# Estimates from a network trained on simulations (not simulated directly)

Crystal & Space group & System & Method & Surface energy [J/m2] \\
\hline
Sc3 Ta2 Zn1 & P63/mmc, No. 194 & (11-22) surface plane & ML-r2SCAN+rVV10 & 1.86 \\
O7 Ta2 V1 & Cc, No. 9 & (11-1) surface plane & ML-r2SCAN+U & 0.88 \\